Estimates for ideal, clean interfaces

When the Fm$\bar{3}$m Ag (110)/Fm$\bar{3}$m TiN (100) interface is calculated with estimated r2SCAN+rVV10, the work of separation is 1.28 J/m².